Neural-network predictions for possibly hypothetical materials:

Crystal & Space group & Theory & Estimated bandgap [eV] \\
\hline
BaHf4Sb6 & Cmcm & ML-r2SCAN & 0.0 \\
CdInPSe & Pmn2$_1$ & ML-r2SCAN+rVV10 & 0.9 \\
Ba$_9$SnO$_{10}$ & P2$_1$ & ML-r2SCAN & 2.0 \\
C$_{11}$H$_{11}$Cl$_2$NO$_5$ & P$\bar{1}$ & ML-r2SCAN+rVV10 & 2.7 \\
InMo$_3$Se$_6$ & Amm2 & ML-r2SCAN & 0.0 \\
Rb$_3$MnCr$_3$S$_7$ & P2$_1$ & ML-r2SCAN & 0.5 \\
Mg$_3$Cu$_2$ & P$\bar{3}$m1 & ML-r2SCAN & 0.0 \\
Li$_2$NiBiB$_2$ & P$\bar{4}$m2 & ML-r2SCAN & 0.0 \\
TiSiIr$_3$Rh & P$\bar{6}$ & ML-r2SCAN & 0.0 \\
Sc$_2$GaCo$_{23}$Pt$_3$ & P4$_3$32 & ML-r2SCAN & 0.0 \\
Cs$_2$TlCuO$_2$ & C2/c & ML-r2SCAN+U & 1.5 \\
Ca$_3$Ta$_2$Mn$_3$Cr$_2$W$_2$O$_{18}$ & Cm & ML-r2SCAN+U & 1.5 \\
Nb$_2$MoOs & Immm & ML-r2SCAN & 0.0 \\
Li$_2$MnO$_2$F & Cm & ML-r2SCAN+U+rVV10 & 1.9 \\
beryllium hydroxide & P$\bar{3}$m1 & ML-r2SCAN+rVV10 & 6.1 \\
BaCa3Zn2Si3Sn & Immm & ML-r2SCAN & 0.0 \\
Y$_{11}$Al$_3$In$_3$BiPd$_2$ & P222 & ML-r2SCAN & 0.0 \\
Li$_2$Fe$_3$O$_3$ & C2 & ML-r2SCAN & 0.2 \\
Sc3Mo2C & C2/m & ML-r2SCAN & 0.0 \\
Cs2K2OCl2 & I4/mmm & ML-r2SCAN+rVV10 & 1.5 \\
HfNb$_2$Sr$_3$ & P2$_1$2$_1$2$_1$ & ML-r2SCAN & 0.0 \\
Cs$_3$RbPu$_2$Br$_9$ & C2/m & ML-r2SCAN+U+rVV10 & 0.0 \\
RbTlCu$_4$Au$_4$Se$_6$ & I4/mmm & ML-r2SCAN+rVV10 & 0.3 \\
Ba$_3$SrTe$_4$ & R32 & ML-r2SCAN+rVV10 & 2.0 \\